# Estimates from a network trained on simulations for known or invented materials

| formula | symmetry | system | functional | remark | result |
|---|---|---|---|---|---|
| RbScF3 | P63/mmc | - | ML-HSEsol | - | estimated band gap 0.1 eV |
| ML HfSe<sub>2</sub> contacted by TaS<sub>2</sub> | - | - | ML-r²SCAN+rVV10 | - | unrelaxed work of separation 0.3 J/m² |
| monoclinic Ba<sub>2</sub>O(OH)<sub>2</sub> | C2/m | - | ML-r2SCAN meta-GGA | - | formation energy -2.1 eV per atom |
| C4H7CuNO5 | P21/c | - | ML-r²SCAN+rVV10 and HSE06 | - | static dielectric constant 4.2 |
| trigonal lithium metastannate | P3<sub>1</sub>12 | - | ML-r2SCAN meta-GGA | - | hole mass 4 m_e |
| Co4GeN | C2/c | (10-1) surface | ML-r2SCAN meta-GGA | - | surface energy 1.4 J/m² |
| ZnTi4N3 | Cmcm | (112) surface | ML-r²SCAN+rVV10 | - | work function 3.3 eV |
| a-Al<sub>2</sub>O<sub>3</sub> covered by Hf<sub>3</sub>V | - | - | ML-r2SCAN meta-GGA | a learned potential made the glass | unrelaxed work of separation 4.1 J/m² |